compound & symmetry & system & functional & result \\
\hline
P2O5 & C2/c, #15 & temperature: 300 & ML-r²SCAN+rVV10 & mean κ_lat at 300 K with no phonon–isotope scattering (r2SCAN phonon BTE) 18.4 W/mK \\
SmAsS4 & I41/acd, #142 & calculated at 300 K & ML-r2SCAN & lattice thermal conductivity κ_pure of isotopically pure material 1.64 W/mK \\
BaFe2(P2O7)I2 & P1, #1 & calculated at 300 K & ML-r²SCAN+U & lattice thermal conductivity κ_pure of isotopically pure material 1.17 W/mK \\
MgZn2CdHgS5 & P-4 & - & ML-r2SCAN & mean κ_lat at 300 K with no phonon–isotope scattering (r2SCAN phonon BTE) 3.11 W/mK \\
Ge2SeCl2 & P-3m1, #164 & - & ML-r²SCAN+rVV10 & mean κ_lat at 300 K with no phonon–isotope scattering (r2SCAN phonon BTE) 1.69 W/mK \\
Zn3Mn5O8 & C2, #5 & calculated at 300 K & ML-r²SCAN+U & lattice thermal conductivity κ_pure of isotopically pure material 15.0 W/mK \\
LiMgAsO4 & Pnma, #62 & calculated at 300 K & ML-r2SCAN & lattice thermal conductivity κ_pure of isotopically pure material 3.9 W/mK \\
NaCl-type LuN & - & calculated at 300 K & ML-r2SCAN & lattice thermal conductivity κ_pure of isotopically pure material 28.3 W/mK \\
IrPTe & Pbca & at 300 K & ML-r2SCAN & lattice thermal conductivity κ_pure of isotopically pure material 26.3 W/mK \\
Pb2ZrO5 & P212121, #19 & - & ML-r2SCAN & mean κ_lat at 300 K with no phonon–isotope scattering (r2SCAN phonon BTE) 1.42 W/mK \\
NaCa4W3O12 & R-3, #148 & calculated at 300 K & ML-r2SCAN & lattice thermal conductivity κ_pure of isotopically pure material 3.9 W/mK \\
BeB4S7 & C2, #5 & - & ML-r2SCAN & mean κ_lat at 300 K with no phonon–isotope scattering (r2SCAN phonon BTE) 40 W/mK \\
Cs4FeSnSb2Te2 & Pccm, #49 & temperature: 300 & ML-r2SCAN & mean κ_lat at 300 K with no phonon–isotope scattering (r2SCAN phonon BTE) 0.38 W/mK \\
Hf7Ag8S18 & C2/c, #15 & temperature: 300 & ML-r²SCAN+D4 & mean κ_lat at 300 K with no phonon–isotope scattering (r2SCAN phonon BTE) 0.62 W/mK \\
Rb2NiN2 & Cc, #9 & temperature: 300 & ML-r2SCAN & mean κ_lat at 300 K with no phonon–isotope scattering (r2SCAN phonon BTE) 1.49 W/mK \\
Ca3Al2N4 & Imm2, #44 & calculated at 300 K & ML-r2SCAN & lattice thermal conductivity κ_pure of isotopically pure material 6.4 W/mK \\